Zr3Ir on GaP(110); ML-r2SCAN meta-GGA; interface energy -0.53 J/m²
MoIr$_{3}$/SiGe(001); ML-r2SCAN meta-GGA; interface energy 0.34 J/m²
YIn/diamond(111); ML-r2SCAN meta-GGA; interface energy 2.61 J/m²
WP$_{2}$/ZnS(001); ML-r2SCAN meta-GGA; interface energy 1.61 J/m²
Mo$_{5}$Si$_{3}$/InP(001); ML-r2SCAN meta-GGA; interface energy 1.14 J/m²
PtGe$_{2}$/β-Ga$_{2}$O$_{3}$(010); ML-r2SCAN meta-GGA; interface energy 1.42 J/m²
LaTe/GaN(0001); ML-r2SCAN meta-GGA; interface energy 1.24 J/m²
Be2Fe on ZnO(000-1); ML-r2SCAN meta-GGA; interface energy -2.39 J/m²
CuAl on CdTe(110); ML-r2SCAN meta-GGA; interface energy 1.01 J/m²
CoIn$_{2}$/AlP(001); ML-r2SCAN meta-GGA; interface energy 0.85 J/m²
Zr$_{3}$Cu$_{4}$Si$_{2}$/AlGaN$_{2}$(000$\bar{1}$); ML-r2SCAN meta-GGA; interface energy -0.39 J/m²
YIr$_{2}$/InGaAs$_{2}$(001); ML-r2SCAN meta-GGA; interface energy 0.35 J/m²
Pt$_{3}$In/Si(110), with interfacial Er; ML-r2SCAN meta-GGA; interface energy -1.54 J/m²
PtGe$_{2}$/Ga$_{2}$AsP(001); ML-r2SCAN meta-GGA; interface energy 0.79 J/m²
Cu$_{2}$Sb/4H-SiC(000$\bar{1}$); ML-r2SCAN meta-GGA; interface energy 1.60 J/m²
V$_{3}$Ge/InAlAs$_{2}$(001); ML-r2SCAN meta-GGA; interface energy 0.84 J/m²
La$_{2}$Ni$_{3}$/Si(001), with interfacial Mo; ML-r2SCAN meta-GGA; interface energy -0.66 J/m²
SnP3 on GaSb(001); ML-r2SCAN meta-GGA; interface energy 0.51 J/m²
WNi$_{4}$/AlGaN$_{2}$(0001); ML-r2SCAN meta-GGA; interface energy 2.12 J/m²
Ni2B on Si(110); ML-r2SCAN meta-GGA; interface energy 0.29 J/m²
Ni2Ge on BeTe(001); ML-r2SCAN meta-GGA; interface energy 1.32 J/m²
CrSi/Si(111), with interfacial Cl; ML-r2SCAN meta-GGA; interface energy 1.12 J/m²
TiNi$_{3}$/Si(001), with interfacial Mo; ML-r2SCAN meta-GGA; interface energy 0.60 J/m²
PdBi$_{2}$/ZnO(000$\bar{1}$); ML-r2SCAN meta-GGA; interface energy 1.07 J/m²
V2C on α-Ga2O3(11-20); ML-r2SCAN meta-GGA; interface energy -1.03 J/m²
AuZn on ZnO(10-10); ML-r2SCAN meta-GGA; interface energy 0.74 J/m²
HfPt$_{3}$/BAs(001); ML-r2SCAN meta-GGA; interface energy 1.28 J/m²
Ca$_{2}$In/InP(110); ML-r2SCAN meta-GGA; interface energy -1.00 J/m²
K/Ga$_{2}$AsSb(001); ML-r2SCAN meta-GGA; interface energy -0.51 J/m²
ScCu/6H-SiC(0001); ML-r2SCAN meta-GGA; interface energy 1.00 J/m²
TaAl$_{3}$/CdZnTe$_{2}$(110); ML-r2SCAN meta-GGA; interface energy 1.34 J/m²
TaRh$_{3}$/O-terminated diamond(110); ML-r2SCAN meta-GGA; interface energy 0.09 J/m²